Mg (0001)/Si-ended La₂SiO₅ (010) stack by ML-r²SCAN+rVV10 with HSE06 band edges => electron barrier 1.34 eV
CuPd(110) on YTaO4(010) (M′-fergusonite structure) by ML-r²SCAN+rVV10 with HSE06 band edges => electron barrier 1.47 eV
Ba (110)/BaO (001) stack by ML-r²SCAN+rVV10 with HSE06 band edges => electron barrier 0.05 eV
Ga (010)/Sc₂Si₂O₇ (110) stack by ML-r²SCAN+rVV10 with HSE06 band edges => electron barrier 1.92 eV
Co(0001) on HfO2(110) (polar orthorhombic hafnia structure) by ML-r²SCAN+rVV10 with HSE06 band edges => electron barrier 2.76 eV
Cr (110)/SnO (001) stack by ML-r²SCAN+rVV10 with HSE06 band edges => electron barrier -0.18 eV
Pt (001)/diamond-type C (001) stack by ML-r²SCAN+rVV10 with HSE06 band edges => electron barrier 4.50 eV
TiAl (101)/Pb-ended PbTiO₃ (100) stack by ML-r²SCAN+rVV10 with HSE06 band edges => electron barrier 0.60 eV
Sb (0001)/Sr-ended SrHfO₃ (010) stack by ML-r²SCAN+rVV10 with HSE06 band edges => electron barrier 3.81 eV
Pd (111)/CdF₂ (110) stack by ML-r²SCAN+rVV10 with HSE06 band edges => electron barrier 1.44 eV
Hf (0001)/CaWO₄ (112) stack by ML-r²SCAN+rVV10 with HSE06 band edges => electron barrier 0.97 eV
TiN (001)/YVO₄ (110) stack by ML-r²SCAN+rVV10 with HSE06 band edges => electron barrier 0.21 eV
Bi (0001)/Ti-ended CaTiO₃ (010) stack by ML-r²SCAN+rVV10 with HSE06 band edges => electron barrier 0.79 eV
TiAl(101) on BeO(10−10) (wurtzite structure) by ML-r²SCAN+rVV10 with HSE06 band edges => electron barrier 4.84 eV
Os (0001)/NaTaO₃ (001) stack by ML-r²SCAN+rVV10 with HSE06 band edges => electron barrier 0.59 eV
Rh(111) on Li3PO4(010) (lithiophosphate structure) by ML-r²SCAN+rVV10 with HSE06 band edges => electron barrier 4.51 eV
Sn (100)/bixbyite-type In₂O₃ (110) stack by ML-r²SCAN+rVV10 with HSE06 band edges => electron barrier -0.28 eV
Mg (0001)/Hf-ended SrHfO₃ (010) stack by ML-r²SCAN+rVV10 with HSE06 band edges => electron barrier 1.42 eV
Re(0001) on Ta2O5(111) (B-type pentoxide structure) by ML-r²SCAN+rVV10 with HSE06 band edges => electron barrier 1.10 eV
Ni (111)/CaTiO₃ (100) stack by ML-r²SCAN+rVV10 with HSE06 band edges => electron barrier 0.24 eV
Ni(111) on KBr(110) (rock salt structure) by ML-r²SCAN+rVV10 with HSE06 band edges => electron barrier 2.10 eV
Co (0001)/Ta₂O₅ (111) stack by ML-r²SCAN+rVV10 with HSE06 band edges => electron barrier 1.12 eV
Sc(0001) on BP(110) (zinc blende structure) by ML-r²SCAN+rVV10 with HSE06 band edges => electron barrier 1.27 eV
Ti (0001)/Si-ended La₂SiO₅ (010) stack by ML-r²SCAN+rVV10 with HSE06 band edges => electron barrier 1.50 eV
Cu (111)/corundum-type Ga₂O₃ (112̄0) stack by ML-r²SCAN+rVV10 with HSE06 band edges => electron barrier 0.82 eV
Mo (110)/CaF₂ (111) stack by ML-r²SCAN+rVV10 with HSE06 band edges => electron barrier 3.23 eV
Pd (001)/BiOCl (001) stack by ML-r²SCAN+rVV10 with HSE06 band edges => electron barrier 0.13 eV
TiN (001)/Na₂O (111) stack by ML-r²SCAN+rVV10 with HSE06 band edges => electron barrier 1.09 eV
Pd (111)/ZnAl₂O₄ (001) stack by ML-r²SCAN+rVV10 with HSE06 band edges => electron barrier 3.15 eV
Pd (111)/Li₃PO₄ (110) stack by ML-r²SCAN+rVV10 with HSE06 band edges => electron barrier 5.18 eV
Pd (111)/Na₂O (110) stack by ML-r²SCAN+rVV10 with HSE06 band edges => electron barrier 1.42 eV
Pb (111)/α-silicon nitride-type Si₃N₄ (0001) stack by ML-r²SCAN+rVV10 with HSE06 band edges => electron barrier 3.95 eV